ML-r2SCAN+rVV10 gives CuScSnTe₃ [P23, no. 195] a κL (avg., isotopically pure, 300 K, r2SCAN-BTE) of 0.69 W/(m·K).

ML-DFT (r2SCAN) predicts that a NaMo₂O₅(001) slab [P1̄, no. 2] has an E_surf of 0.58 J m⁻².

ML-DFT (r2SCAN) predicts that melt-quenched amorphous Fe₄₇Zr₃₃Nb₂₀ (remark: a learned potential made the glass; the modulus is about 15% above a fully relaxed glass's) has an E of 94 GPa.

ML-r2SCAN with HSE06 band edges gives YRh on Si(001), with segregated Ba (remark: this method failed a lab check) a Schottky barrier to the conduction band of 0.29 eV.